Calculated results with some random noise added

Formula, System, Theory, Result
diamond-cubic C, "diffusion of C-site N via C vacancies, q=0, unpaired electrons: 1", approximate DFT-r2SCAN, 3D migration energy barrier E_m 5.3 eV
corundum (Al₂O₃), La_Al, approximate DFT-HSE06, ε(+2/+1) − E_v 0.17 eV